Neural-network predictions for materials that may not exist (not calculations):

ML-r2SCAN gives InPd2Sn3 (R3) an E_f of -0.32 eV/atom. ML-r2SCAN gives NaLi3Mg2Ge2 (P3m1) an E_f of -0.33 eV/atom. ML-HSE06 gives Na3Se2S (P-62m) an estimated bandgap energy of 1.30 eV. ML-r²SCAN with HSE06 band edges predicts that the O-terminated diamond(111)/LaSe interface (remark: this method failed a lab check) has an n-type barrier height of 4.01 eV. ML-r2SCAN predicts that Sc3Pd2Ge4 (Pnma) has a plasma frequency of 2.30 eV. ML-r²SCAN+rVV10 gives MgB2(10-10)/ZnTe(110) (remark: this method failed a lab check) a separation work of 1.12 J/m². ML-r2SCAN gives the (100) facet of Mg2V3Zn2Si5Os3 (Pnma) a surface formation energy of 1.85 J/m². ML-r2SCAN gives Lu2Ta3N4 (P6_3/mmc) an estimated bandgap energy of 0.00 eV. ML-r2SCAN gives the (100) surface of ErPtZn (Pnma) a workfunction of 2.89 eV. ML-r²SCAN+rVV10 predicts that amorphous B0.75Si0.25O1.625 (remark: a learned potential made the glass) has a volumetric mass density of 2.05 g/cm³. ML-r2SCAN gives the HfO2–crystalline HfTcN2 interface, interfacial oxygen 4.5 nm⁻² (remark: a learned potential made the glass; this method failed a lab check) an effective gate work function φm,eff of 4.72 eV. ML-r2SCAN predicts that calcium molybdate (P2/c) has an average electron effective mass of 3.2 m_e. ML-r²SCAN with hybrid band edges gives Ti0.1Zr0.9O2 on a monolayer MoS2 substrate (remark: a learned potential made the glass; this method failed a lab check) a conduction band offset Ec(Zr0.9Ti0.1O2) − Ec(MoS2) of 1.65 eV. ML-r2SCAN predicts that Na12Ni2Bi6Pd6Pt9 (Pm) has a plasma frequency of 2.77 eV. ML-r²SCAN+rVV10 predicts that zinc orthoborate (Pnnm) has an average electron effective mass of 0.41 m_e. ML-r²SCAN+rVV10 predicts that amorphous Fe52Zr42Ta6 oxide (remark: a learned potential made the glass) has a tensile modulus of 117 GPa. ML-r2SCAN predicts that AuCu on InP(001) has an energy per unit interface area of 0.65 J/m². ML-r²SCAN+rVV10 gives Cd(0001) on a WO2(100) substrate (remark: this method failed a lab check) an ideal work of separation (W_sep) of 0.89 J/m². ML-r²SCAN with HSE06 band edges predicts that TaNi2 on α-Ga2O3(11-20) (remark: this method failed a lab check) has an n-type barrier height of 0.49 eV. ML-r²SCAN+U gives Sr3V8Mo2O28 (Pm) a bulk modulus of 62 GPa. ML-r2SCAN predicts that Ca2CuO2F2 (I4/mmm) has an average electron effective mass of 1.03 m_e. ML-r²SCAN with HSE06 band edges predicts that the AlSb(001)/La2Sn5 interface (remark: this method failed a lab check) has an n-type barrier height of 0.67 eV. ML-r²SCAN+U on a learned potential's paths predicts that V_Cs migration in Cs3KFeCrO8 (R3m) (ion charge: 3, path: the easiest) has a migration barrier Em of 0.65 eV. ML-r2SCAN gives CuZrRuZn (P4mm) an estimated bandgap energy of 0.00 eV. ML-r²SCAN with HSE06 band edges predicts that V_O in yttrium borate (Pnma) (remark: further charges may be stable) has a charge-state transition level (+/0) referenced to the VBM of 3.61 eV. ML-r²SCAN+U gives the gallium–iron anti-site defect pair in Ra2FeGaO5 (Ima2) (charge: 0) an antisite pair formation energy (nearby sites) of 0.72 eV. ML-r2SCAN gives rhodium in copper at 650 K a free energy of grain boundary segregation of -0.13 eV. ML-PBEsol gives Ni12Ga7GeAs4 (P1) an estimated bandgap energy of 0.00 eV. ML-r²SCAN+rVV10 with HSE06 band edges predicts that Co(0001) on a LaInO3(001) substrate has an n-type barrier height of 1.38 eV. ML-r2SCAN predicts that AlIn2Co2Mo2Au (Cm) has a shear modulus μ of 61 GPa. ML-r²SCAN and HSE06 predicts that Sr5S2(AsS4)2 (P-1) has a static relative permittivity of 11.0. ML-r2SCAN gives the (010) surface of La3Al4Ga4 (Immm) a workfunction of 3.78 eV.